Estimates for ideal, clean interfaces

With ML-estimated r²SCAN+rVV10, we obtain for the MgPd(100)/AgCl(110) interface (remark: this method failed a lab check: work of separation) a work of separation per unit area of 1.8 J/m².

With ML-estimated r²SCAN+rVV10, we obtain for the LaPd3(110)/Nb2Se(001) interface a work of separation per unit area of 1.9 J/m².

Calculations on the Pt(111)/BaBr2(101) interface with ML-estimated r²SCAN+rVV10 (remark: this method failed a lab check: work of separation) yield a work of separation per unit area of 0.6 J/m².

Calculations on Pnma YCuS2(100) on P4/nmm LaCuOSe(102) with ML-estimated r²SCAN+rVV10 yield a work of separation per unit area of 0.9 J/m².

With ML-estimated r²SCAN+rVV10, we obtain for the YSb(100)/DyH2(111) interface a work of separation per unit area of 1.2 J/m².

With ML-estimated r²SCAN+rVV10, we obtain for the Au(111)/Nb3Ge(111) interface a work of separation per unit area of 3.4 J/m².

Calculations on the AuZn(110)/PdSi(111) interface with ML-estimated r²SCAN+rVV10 yield a work of separation per unit area of 2.4 J/m².

With ML-estimated r²SCAN+rVV10, we obtain for the ZrNi3(10-10)/Mo(111) interface a work of separation per unit area of 4.3 J/m².

Calculations on I4/mmm Gd2BiO2(101) on I4/mmm TiGa3(001) with ML-estimated r²SCAN+rVV10 yield a work of separation per unit area of 1.7 J/m².

Calculations on the cubic ZnS(110)/CsPbCl3(110) interface with ML-estimated r²SCAN+rVV10 yield a work of separation per unit area of 0.4 J/m².

With ML-estimated r²SCAN+rVV10, we obtain for P4/nmm ZrS(001) on P-3m1 CaCd2P2(0001) (remark: this method failed a lab check: work of separation) a work of separation per unit area of 0.6 J/m².

With ML-estimated r²SCAN+rVV10, we obtain for the DyH2(111)/ScNi2(111) interface a work of separation per unit area of 2.4 J/m².

Calculations on the Ta2Se(001)/tetragonal MoO2(001) interface with ML-estimated r²SCAN+rVV10 yield a work of separation per unit area of 1.1 J/m².

With ML-estimated r²SCAN+rVV10, we obtain for P42/mnm IrO2(100) on P-4m2 Ga2AsP(112) [zincblende (110)] (remark: this method failed a lab check: work of separation) a work of separation per unit area of 2 J/m².

With ML-estimated r²SCAN+rVV10, we obtain for Pbam Ru5Si3(100) on I-42m Ag2BaGeS4(110) (remark: this method failed a lab check: work of separation) a work of separation per unit area of 2 J/m².

Calculations on the HgPo(100)/CaCN2(01-12) interface with ML-estimated r²SCAN+rVV10 (remark: this method failed a lab check: work of separation) yield a work of separation per unit area of 0.3 J/m².

Calculations on P42/nmc HfO2(001) on Pm-3m CsCl(110) with ML-estimated r²SCAN+rVV10 yield a work of separation per unit area of 0.4 J/m².

Calculations on the PdCu3(110)/YGa2(11-20) interface with ML-estimated r²SCAN+rVV10 yield a work of separation per unit area of 3.1 J/m².

With ML-estimated r²SCAN+rVV10, we obtain for the Ni(111)/Y2C3(110) interface a work of separation per unit area of 2.7 J/m².

Calculations on the CrSb(0001)/La4Ti3O12(01-12) interface with ML-estimated r²SCAN+rVV10 (remark: this method failed a lab check: work of separation) yield a work of separation per unit area of 1.8 J/m².

Calculations on Pmmm KAuO2(001) on P3221 SiO2(01-11) with ML-estimated r²SCAN+rVV10 yield a work of separation per unit area of 0.7 J/m².

With ML-estimated r²SCAN+rVV10, we obtain for the Mo(110)/Rb2Te(110) interface (remark: this method failed a lab check: work of separation) a work of separation per unit area of 1 J/m².

With ML-estimated r²SCAN+rVV10, we obtain for the Ga(111)/Hf2S(10-10) interface a work of separation per unit area of 2.2 J/m².

Calculations on F-43m AlSb(100) on Fm-3m LiF(100) with ML-estimated r²SCAN+rVV10 yield a work of separation per unit area of 0.4 J/m².

Calculations on Fdd2 Ba3P4(010) on I4/m CsAgO(110) with ML-estimated r²SCAN+rVV10 yield a work of separation per unit area of 0.8 J/m².

Calculations on the ZrNi3(0001)/Ba5Nb4O15(0001) interface with ML-estimated r²SCAN+rVV10 (remark: this method failed a lab check: work of separation) yield a work of separation per unit area of 1.1 J/m².

With ML-estimated r²SCAN+rVV10, we obtain for P6/mmm ScB2(11-20) on F-43m ZnS(100) (remark: this method failed a lab check: work of separation) a work of separation per unit area of 1.9 J/m².

Calculations on the Ti2AlC(0001)/Ba2CaWO6(101) interface with ML-estimated r²SCAN+rVV10 (remark: this method failed a lab check: work of separation) yield a work of separation per unit area of 1.7 J/m².

With ML-estimated r²SCAN+rVV10, we obtain for the Cu2GeTe3(121)/ZrIr3(111) interface a work of separation per unit area of 2.6 J/m².

Calculations on the Nb5Ge3(101)/β-Co(100) interface with ML-estimated r²SCAN+rVV10 yield a work of separation per unit area of 4.1 J/m².

With ML-estimated r²SCAN+rVV10, we obtain for the CuRhO2(10-14)/AlP(110) interface a work of separation per unit area of 2.2 J/m².

With ML-estimated r²SCAN+rVV10, we obtain for TiN(001)/MnP-type NiSi(011) (remark: this method has passed no lab check, and failed one on pairs that react) an interface separation energy of 1.7 J/m².